According to ML-r2SCAN with HSE06 band edges, a Cl(O) center in triclinic ZnTaO₃F in P1̄ (in the growth that favours it most) (remark: further charges may be stable) has a defect formation energy at mid-gap of 0.41 eV.

At the ML-r2SCAN+rVV10 level, the orthorhombic Ag₃PS₄(100)/cubic Cu₃Au(110) interface (remark: this method failed a lab check) shows a work of separation per unit area of 1.57 J/m2.

At the ML-r2SCAN level, trigonal CaYZn₂Si₂ in P3̄m1 shows a free-carrier plasma frequency of 3.40 eV.

At the ML-HSE06 level, tetragonal CsBrCl in I4/mmm shows a predicted bandgap energy of 3.52 eV.